Estimates from a network trained on simulations for real and hypothetical materials.

crystal  space group  method  static dielectric constant
VBr2·2H2O  C2/m  ML-r2SCAN+U  5.9
Cl4 F1 H3 Rb8  R-3m  ML-r2SCAN meta-GGA  5.8
K1 Pa1 Pt1 S3  Cmcm  ML-r2SCAN and r2SCAN+rVV10  17
O1 P2 Sr4  I4/mmm  ML-r2SCAN meta-GGA  36